Machine-learning estimates, not calculations

estimated r2SCAN+rVV10 predicts that Co(0001) on NbC(110) (rock salt structure) (remark: this method has passed no lab check, and failed one on pairs that react) has a work of separation of 4.3 J/m².

estimated r2SCAN+rVV10 predicts that Rh(111) on YB-ended YB2(11−21) (aluminium diboride structure) (remark: this method has passed no lab check, and failed one on pairs that react) has a work of separation of 4.8 J/m².

estimated r2SCAN+rVV10 gives a hexagonal Sr(10$\bar{1}$0)/cubic Na(110) junction a work of separation of 0.5 J/m².

estimated r2SCAN+rVV10 gives a hexagonal MoC(11$\bar{2}$0)/tetragonal Dy$_2$O$_2$Te(101) junction (remark: this method failed a lab check: work of separation) a work of separation of 1.6 J/m².

estimated r2SCAN+rVV10 predicts that R-3m As(0001) on P63/mcm Zr5Al3C(10-11) has a work of separation of 2.4 J/m².

estimated r2SCAN+rVV10 predicts that the Ir(001)–SnO(001) interface (remark: this method failed a lab check: a work of adhesion's change between two substrates) has a work of separation of 2.4 J/m².

estimated r2SCAN+rVV10 gives a cubic HfN(100)/tetragonal AgInS$_2$(110) junction (remark: this method failed a lab check: work of separation) a work of separation of 1.6 J/m².

estimated r2SCAN+rVV10 gives a tetragonal Pt$_2$Si(112)/tetragonal CuInSe$_2$(110) junction (remark: this method failed a lab check: work of separation) a work of separation of 1.4 J/m².